tetragonal Zr12C3Ga (P4/mmm) was studied in ML-r2SCAN meta-GGA, where its reflectance at 633 nm equals 52 %.

Within ML-r2SCAN meta-GGA, tetragonal ScTi4Zn5 (P4/mmm) is found to have a reflectance at 633 nm of 54 %.

Within ML-r2SCAN meta-GGA, trigonal Ba2IrGa6 (P-3m1) is found to have a reflectance at 633 nm of 61 %.

Within ML-r2SCAN meta-GGA, monoclinic Hf3Mg2In4Rh2Se (Cm) is found to have a reflectance at 633 nm of 53 %.